Output of a DFT surrogate for materials that may not exist

Within ML-r2SCAN+rVV10, Mg7P3ON9 (Pmm2) is found to have a net magnetic moment μ of 0.000 μB per atom.
Within ML-DFT (r2SCAN), RbSnTaO5 (Pnma) is found to have a net magnetic moment μ of 0.000 μB per atom.
Sr2IrSnN (P4/mmm) was studied in ML-DFT (r2SCAN), where its net magnetic moment μ equals 0.001 μB per atom.
Within ML-r2SCAN+rVV10, Ir4AgZn4Al (P4/mmm) is found to have a net magnetic moment μ of 0.000 μB per atom.